Estimates for ideal, clean interfaces

## Ni(001) on Sc-ended ScB2(0001) (aluminium diboride structure)
ML-predicted r2SCAN+rVV10 results
remark: this method has passed no lab check, and failed one on pairs that react
work of separation: 4.49 J/m²